| Crystal | Space group | Case | Functional | Remark | Result |
|---|---|---|---|---|---|
| amorphous Al0.7Ta0.3S1.8/GaN heterojunction | - | - | ML-r2SCAN with hybrid band edges | a learned potential made the glass; this method failed a lab check | conduction band offset (CBO, barrier for electrons) 1.33 eV |
| La5Si3 | P21/m | - | ML-r2SCAN meta-GGA | - | formation energy from the elements -0.65 eV per atom |
| Li2Zr3Ta2C4N2 | P-3m1 | - | ML-r2SCAN meta-GGA | - | estimated band-gap energy 0.00 eV |
| Na3P11 | Pbcn | Ce incorporated on the Na sublattice (Ce_Na) | ML-r2SCAN with HSE06 band edges | further charges may be stable | acceptor level (0/−1) above Ev 2.17 eV |
| amorphous Sn0.58Na0.42Ox | - | - | ML-r2SCAN with HSE06's shift | a learned potential made the glass; this method failed a lab check | estimated optical gap E_opt from Tauc extrapolation 2.65 eV |
| monolayer ZrS2 on TaN(110) | - | - | ML-r2SCAN+rVV10 with HSE06 band edges | this method failed a lab check | φBn 0.40 eV |
| PtSi(111) with an In(101) overlayer | - | - | ML-r2SCAN+rVV10 | this method failed a lab check | work of interfacial separation per unit area 1.73 J m-2 |
| Ca3CuZn | C2/m | - | ML-r2SCAN meta-GGA | - | B0 27.7 GPa |
| film of ScAl3 on Si(111), with Sn segregated at the interface | - | - | ML-r2SCAN with HSE06 band edges | this method failed a lab check | φBn 0.38 eV |
| ScCuB2WS6 | Pnma | neutral Cu vacancy (V_Cu), Cu-rich conditions | ML-r2SCAN+rVV10 | - | formation enthalpy 0.67 eV |
| stack with a mixed oxide of germanium (75%) and zirconium (25%) between amorphous SiO2 and amorphous HfO2 | - | - | ML-r2SCAN meta-GGA | a learned potential made the glass; this method failed a lab check; the HfO2 is largely crystalline | threshold voltage shift -0.076 V |
| interface of Zn0.5625Cd0.4375S0.75Te0.25 with GaAs1−xSbx (x = 0.25), strained to GaAs (110) | - | - | ML-HSE06+SOC | this method failed a lab check | conduction band discontinuity ΔEc (positive if higher in GaAs0.75Sb0.25) 0.23 eV |
| Li2SiO3(100) with a Bi(0001) overlayer | - | - | ML-r2SCAN+rVV10 | this method failed a lab check | work of interfacial separation per unit area 0.22 J m-2 |
| amorphous ZrO2 with a NiTi overlayer, with 2 O/nm² at the interface | - | - | ML-r2SCAN meta-GGA | a learned potential made the glass; this method failed a lab check | effective work function 3.78 eV |
| Pm-3m PrHg(100) on P-1 HfZrO4(101) [baddeleyite (-101)] | - | - | ML-r2SCAN+rVV10 with HSE06 band edges | this method failed a lab check; 4f levels left out | φBn 0.59 eV |
| amorphous La0.4P0.33Sc0.27Ox | - | - | ML-r2SCAN meta-GGA | a learned potential made the glass | total dielectric constant (electronic + ionic) 15.4 |